Machine-learning estimates, not calculations

Calculations on trigonal BaSb2O6(10-12)/tetragonal Cu2CdSnS4(001) with surrogate r²SCAN+rVV10 yield an interface separation energy of 0.77 J m-2.
Calculations on tetragonal Nb3Si(100)/rhombohedral MgPdF6(01-12) with surrogate r²SCAN+rVV10 (remark: this method failed a lab check: work of separation) yield an interface separation energy of 5 J m-2.